Surrogate-model predictions

{"compound": "Cr(110)/ferroelectric orthorhombic HfO2(100) stack", "method": "ML-estimated r²SCAN+rVV10", "remark": "this method failed a lab check: work of separation", "work of separation [J/m²]": 2.08}
{"compound": "CuInS2(110)/TiS3(10-1) stack", "method": "ML-estimated r²SCAN+rVV10", "work of separation [J/m²]": 0.35}
{"compound": "Pt(110)/Mo2C(101) stack", "method": "ML-estimated r²SCAN+rVV10", "work of separation [J/m²]": 5.08}
{"compound": "Nb4N5(100)/NdZn(110) stack", "method": "ML-estimated r²SCAN+rVV10", "work of separation [J/m²]": 2.39}
{"compound": "GeSe(001)/TiO2(100) (P4_2/mnm) stack", "method": "ML-estimated r²SCAN+rVV10", "work of separation [J/m²]": 0.44}
{"compound": "Ti3AlC(100)/YP(100) stack", "method": "ML-estimated r²SCAN+rVV10", "work of separation [J/m²]": 3.13}
{"compound": "CoGe(001)/Sc3InN(110) stack", "method": "ML-estimated r²SCAN+rVV10", "work of separation [J/m²]": 3.37}
{"compound": "Fm-3m LaSe(100) on Pm-3m VIr3(100)", "method": "ML-estimated r²SCAN+rVV10", "work of separation [J/m²]": 2.71}
{"compound": "RuAl(110)/NiFe2O4(100) [spinel (110)] stack", "method": "ML-estimated r²SCAN+rVV10", "remark": "this method failed a lab check: work of separation", "work of separation [J/m²]": 2.17}
{"compound": "CoSi(110)/Mo2C(101) stack", "method": "ML-estimated r²SCAN+rVV10", "work of separation [J/m²]": 3.69}
{"compound": "FeAl3Si2(001)/HfTe3(001) stack", "method": "ML-estimated r²SCAN+rVV10", "work of separation [J/m²]": 0.96}
{"compound": "ScNi2(111)/TlAgTe(001) stack", "method": "ML-estimated r²SCAN+rVV10", "remark": "this method failed a lab check: work of separation", "work of separation [J/m²]": 2.32}
{"compound": "Ni(111)/KSmS2(10-14) stack", "method": "ML-estimated r²SCAN+rVV10", "remark": "this method failed a lab check: work of separation", "work of separation [J/m²]": 1.45}
{"compound": "Cr3Si(110)/SrPd2(110) stack", "method": "ML-estimated r²SCAN+rVV10", "work of separation [J/m²]": 3.38}
{"compound": "I4/mcm W5Si3(110) on F-43m LiZnN(110)", "method": "ML-estimated r²SCAN+rVV10", "remark": "this method failed a lab check: work of separation", "work of separation [J/m²]": 2.83}
{"compound": "Fm-3m TiC(100) on I4/mmm SrGa4(103)", "method": "ML-estimated r²SCAN+rVV10", "work of separation [J/m²]": 1.5}
{"compound": "TiNiSn(110)/GaSb(110) stack", "method": "ML-estimated r²SCAN+rVV10", "work of separation [J/m²]": 2.48}
{"compound": "LaS(100)/Tc(0001) stack", "method": "ML-estimated r²SCAN+rVV10", "work of separation [J/m²]": 2.1}
{"compound": "AuSn(10-10)/AlInAs2(112) [zincblende (110)] stack", "method": "ML-estimated r²SCAN+rVV10", "remark": "this method failed a lab check: work of separation", "work of separation [J/m²]": 1.27}
{"compound": "MnPt(001)/tetragonal ZrO2(100) stack", "method": "ML-estimated r²SCAN+rVV10", "remark": "this method failed a lab check: work of separation", "work of separation [J/m²]": 1.58}
{"compound": "hexagonal La(0001)/Sb(01-15) stack", "method": "ML-estimated r²SCAN+rVV10", "work of separation [J/m²]": 2.08}
{"compound": "Po(100)/rhombohedral BaTiO3(11-20) stack", "method": "ML-estimated r²SCAN+rVV10", "remark": "this method failed a lab check: work of separation", "work of separation [J/m²]": 0.52}
{"compound": "Bi(0001)/FePt(100) stack", "method": "ML-estimated r²SCAN+rVV10", "work of separation [J/m²]": 2.04}
{"compound": "Y(0001)/SrMoO4(112) interface", "method": "ML-estimated r²SCAN+rVV10", "remark": "this method failed a lab check: a work of adhesion's change between two substrates", "work of separation [J/m²]": 2.3}
{"compound": "Re(0001)/Ta(110) stack", "method": "ML-estimated r²SCAN+rVV10", "work of separation [J/m²]": 5.6}
{"compound": "Nb3Sn(100)/Ti3AlC(100) stack", "method": "ML-estimated r²SCAN+rVV10", "work of separation [J/m²]": 3.26}
{"compound": "TiRe(110)/TiC(100) stack", "method": "ML-estimated r²SCAN+rVV10", "work of separation [J/m²]": 4.7}
{"compound": "SrS2(112)/AlAs(100) stack", "method": "ML-estimated r²SCAN+rVV10", "work of separation [J/m²]": 1.1}
{"compound": "Ac(100)/YP(100) stack", "method": "ML-estimated r²SCAN+rVV10", "work of separation [J/m²]": 1.47}
{"compound": "Mo(110)/Li-terminated LiAlO2(101) interface", "method": "ML-estimated r²SCAN+rVV10", "remark": "this method failed a lab check: a work of adhesion's change between two substrates", "work of separation [J/m²]": 0.9}
{"compound": "TiB(001)/ZnTe(100) stack", "method": "ML-estimated r²SCAN+rVV10", "remark": "this method failed a lab check: work of separation", "work of separation [J/m²]": 2.12}
{"compound": "CoSn2(100)/Cu2O(111) stack", "method": "ML-estimated r²SCAN+rVV10", "remark": "this method failed a lab check: work of separation", "work of separation [J/m²]": 1.39}